Properties predicted by machine learning (not simulated directly).

Pb2Mn2OSe2F2 in I4/mmm by ML-DFT-r2SCAN => electron mass (in the ab plane) 0.3 m_e